# Surrogate-model predictions for real and hypothetical materials

InAs4Ag [F-43m], (110) surface / an ML model of the study of adsorption in HSE06 (starting from r2SCAN+rVV10's structures) / adsorption energy of H by HSE06 -0.05 eV
S3Au5 [#65], (010) surface plane / an ML model of the study of adsorption in HSE06+D4 (starting from r2SCAN's structures) / adsorption energy of H by HSE06+D4 0.00 eV